NdHg(110) (Pm3̄m)/Ag₂BaSnS₄(010) (I222) contact
functional: ML-r2SCAN+rVV10 with HSE06 band edges
remark: this method failed a lab check; 4f levels left out
n-type SBH: 0.5 eV

Mo₃Ge(110) (Pm3̄n)/Cu₂CdGeTe₄(110) (I4̄2m) contact
functional: ML-r2SCAN+rVV10 with HSE06 band edges
remark: this method failed a lab check
n-type SBH: 0.3 eV

Im-3m Mo(110) on P-3m1 CaMg2Bi2(0001)
functional: ML-r2SCAN+rVV10 with HSE06 band edges
remark: this method failed a lab check
n-type SBH: 0.3 eV

Fe₂B(101) (I4/mcm)/AlP(110) (F4̄3m) contact
functional: ML-r2SCAN+rVV10 with HSE06 band edges
remark: this method failed a lab check
n-type SBH: 0.7 eV

TaO₂(100) (P4₂/mnm)/AlN(101̄0) (P6₃mc) contact
functional: ML-r2SCAN+rVV10 with HSE06 band edges
remark: this method failed a lab check
n-type SBH: 2.5 eV

Cu₃Sn(001) (Pmmn)/BaSrTi₂O₆(110) (I4mm) [perovskite (100)] contact
functional: ML-r2SCAN+rVV10 with HSE06 band edges
remark: this method failed a lab check
n-type SBH: 0.3 eV

Au(110) (Fm3̄m)/Ba₅Sb₄(001) (Cmce) contact
functional: ML-r2SCAN+rVV10 with HSE06 band edges
remark: this method failed a lab check
n-type SBH: 0.5 eV

Im-3m Ta(110) on F-43m BP(110)
functional: ML-r2SCAN+rVV10 with HSE06 band edges
remark: this method failed a lab check
n-type SBH: 1.0 eV

Co₂MnSn(100) (Fm3̄m)/MgTiO₃(0001) (R3̄) contact
functional: ML-r2SCAN+rVV10 with HSE06 band edges
remark: this method failed a lab check
n-type SBH: 0.9 eV

Sm(0001) (P6₃/mmc)/Sr₃V₂O₈(0001) (R3̄m) contact
functional: ML-r2SCAN+rVV10 with HSE06 band edges
remark: this method failed a lab check; 4f levels left out
n-type SBH: 0.5 eV

CoB(110) (Pnma)/Si₃Ge(112) (P4̄m2) [diamond structure (110)] contact
functional: ML-r2SCAN+rVV10 with HSE06 band edges
remark: this method failed a lab check
n-type SBH: 0.4 eV

V₂AlC(0001) (P6₃/mmc)/BaSe(100) (Fm3̄m) contact
functional: ML-r2SCAN+rVV10 with HSE06 band edges
remark: this method failed a lab check
n-type SBH: 0.0 eV

I41/amd MoB(001) on I4mm Pb2ZrTiO6(110) [perovskite (100)]
functional: ML-r2SCAN+rVV10 with HSE06 band edges
remark: this method failed a lab check
n-type SBH: 1.2 eV

Nb₂B₃(010) (Cmcm)/MgTi₂O₅(001) (Cmcm) contact
functional: ML-r2SCAN+rVV10 with HSE06 band edges
remark: this method failed a lab check
n-type SBH: 0.6 eV

MnGa(110) (P4/mmm)/MnPS₃(001) (C2/m) contact
functional: ML-r2SCAN+rVV10 with HSE06 band edges
remark: this method failed a lab check
n-type SBH: 0.7 eV

ScSi(111) (Cmcm)/Al₂O₃(011̄2) (R3̄c) contact
functional: ML-r2SCAN+rVV10 with HSE06 band edges
remark: this method failed a lab check
n-type SBH: 3.4 eV